ML estimates for known or invented materials (not first-principles results):

Mn3FeAl11 (P1) by ML-r²SCAN → formation energy per atom -0.19 eV atom⁻¹
amorphous Si$_{0.48}$La$_{0.21}$Y$_{0.18}$Zr$_{0.13}$O$_{1.8}$ by ML-r2SCAN+rVV10 (remark: a learned potential made the glass) → ρ 4.28 g/cm³
amorphous Y$_{0.69}$B$_{0.17}$Zr$_{0.14}$O$_{1.57}$ by ML-r2SCAN+rVV10 (remark: a learned potential made the glass) → formation energy per atom -3.64 eV atom⁻¹
lithium chromium fluoride Li$_3$CrF$_6$ (C2/c) by ML-r2SCAN+U+rVV10 (remark: without LO-TO splitting) → maximum zone-center phonon frequency (no LO-TO splitting) 631 cm^-1
a-ZrO$_2$ with a crystalline VW overlayer, with 2 interfacial O atoms per nm² by ML-r²SCAN (remark: a learned potential made the glass; this method failed a lab check) → EWF 3.89 eV
CoBaO$_2$Br (Cmcm) by ML-r2SCAN+U and HSE06 → ion-clamped dielectric constant 3.53
hafnium zirconium oxide HfZrO$_4$ (P2$_1$/c) by ML-PBE0 (remark: without LO-TO splitting) → maximum zone-center phonon frequency (no LO-TO splitting) 800 cm^-1
Sb(0001)–single-layer MoSSe (Se side down) interface by ML-r2SCAN+rVV10 with HSE06 band edges (remark: this method failed a lab check) → n-SBH 0.51 eV
copper tin germanide Cu$_{17}$Sn$_9$Ge$_6$ (Cm), (001) face by ML-r²SCAN → surface energy 0.69 J/m^2
PtTe$_2$–single-layer ZrSe$_3$ interface by ML-r2SCAN+rVV10 with HSE06 band edges (remark: this method failed a lab check) → n-SBH 0.40 eV
V$_2$La$_2$Si$_2$C (C2/m), (20$\bar{1}$) face by an ML model of the study of adsorption in HSE06 (starting from r2SCAN's structures) → HSE06 ΔE$_{ads}$(S) -2.83 eV
BiCu2SbS4 (Cm), Sn on Bi's site by ML-HSE (remark: further charges may be stable) → charge-state transition level (+/0) referenced to the VBM 0.28 eV
amorphous Se$_{0.45}$Ga$_{0.32}$Ge$_{0.23}$ by ML-r²SCAN (remark: a learned potential made the glass) → zero-frequency dielectric constant 15.4
Ca$_2$ZrTiAl$_8$ intermetallic (P4/nmm) by ML-r²SCAN → Drude plasma energy ħΩ_p 3.56 eV
P6$_3$/mcm Sc$_5$Si$_3$(10$\bar{1}$0)/C2/m HgCdO$_2$(11$\bar{1}$) stack by ML-r2SCAN+rVV10 with HSE06 band edges (remark: this method failed a lab check) → n-SBH -0.08 eV
Al(111)–single-layer WSSe (Se side down) interface by ML-r2SCAN+rVV10 with HSE06 band edges (remark: this method failed a lab check) → n-SBH 0.87 eV
NbFe$_2$Au$_7$ intermetallic (I4/mmm), (101) face by ML-r²SCAN → E$_{ad}$ of H using r²SCAN -0.29 eV
hafnium zirconium nitride Hf$_3$ZrN$_2$ (Pm) by ML-r²SCAN → shear modulus 112 GPa
SeO$_2$ (Fm$\bar{3}$m), hydrogen in an interstitial position ($\mathrm{H_{i}}$), under the most favorable growth conditions for the defect by ML-r2SCAN with HSE06 band edges (remark: further charges may be stable) → formation energy with the Fermi level at midgap 0.52 eV
I4$_1$/amd BaCu$_2$O$_2$(001)/P4$_2$/mnm TiO$_2$(100) stack by ML-r2SCAN+rVV10 (remark: this method failed a lab check) → work of separation 0.73 J/m^2
Li$_5$Ge$_2$BO$_8$ (P1) by ML-r²SCAN → electron band mass 0.58 m0
amorphous Sc28Al25Hf25Sr22 oxynitride with 18% N by ML-r2SCAN+rVV10 (remark: a learned potential made the glass) → formation energy per atom -3.14 eV atom⁻¹
HoAuZn intermetallic (P$\bar{6}$2m), (30$\bar{3}$2) face by ML-r²SCAN → surface energy 1.25 J/m^2
Cd(0001) in contact with Li$_2$O(111) (antifluorite type) by ML-r2SCAN+rVV10 with HSE06 band edges → n-SBH 4.73 eV